In place of calculations or measurements, all entries below give a machine-learned model's estimate of what the named method would yield. Some random noise has been added.

The short answer is that the ML-predicted HSE06 binding energy Eb (energy cost of separating the pair) for neutral defects for the Ni–Ga complex (Ni_{Si}–Ga_{Si}) in Si₂N₂O (Cmc2₁, #36) is about 1.1 eV.
Next is F at the O position neighboring the Zn interstitial in anatase (titanium dioxide), where ML-predicted HSE06 puts the pairing energy (neutral defects, > 0 is attractive) at -0.1 eV.
The table lists the ML-predicted HSE06 pairing energy (energy released on pairing) for neutral pair from neutral constituents for the complex formed by interstitial Li and an O interstitial in HfO2 (Pca21, no. 29) as 2.54 eV.
The table lists the ML-predicted HSE06 defect binding energy (pair and separate parts all uncharged, positive means bound) for monolayer WSe2 containing substitutional S on the Se site and the Cl-on-Se substitution as nearest neighbours as about 0.39 eV.
Within the ML-predicted HSE06 approximation, the binding energy of the complex (neutral defects, positive means attraction) for a complex of a titanium interstitial defect and sodium substituting for hafnium (Tiᵢ–Na_{Hf}) in o-hafnium dioxide (Pca2₁, #29) takes the value 7.5 eV.
When a defect pair of Cl at the O position and a W interstitial defect (Cl_O–W_i) in cubic yttrium sesquioxide (Ia-3) is treated with ML-predicted HSE06, the binding energy (positive if they attract) (between neutral defects) is -0.23 eV.
Using ML-predicted HSE06, we find that the E_bind for neutral pair from neutral constituents (energy released on pairing) for an interstitial Pt atom adjacent to an interstitial Sc atom in hexagonal boron nitride is 2.24 eV.
The ML-predicted HSE06 result for the binding energy (positive if they attract) (between neutral defects) of the (v_O–Na_Ga) defect complex in beta-gallium(III) oxide (#12) is about 5.0 eV.
Density functional theory with ML-predicted HSE06 puts the binding energy Eb (neutral defects, > 0 is attractive) for a platinum-for-tin substitution next to tungsten in an interstitial position in tetragonal tin monoxide at 3.4 eV.
Method: ML-predicted HSE06; property: binding energy (neutral pair from neutral constituents, positive if bound); structure: a complex of Sb replacing O and interstitial Zr in cuprite (Cu₂O); value: about 1.9 eV.
The table lists the ML-predicted HSE06 E<sub>bind</sub> for neutral defects (energy released on pairing) for Be replacing Al adjacent to C replacing As in aluminum arsenide as -0.22 eV.
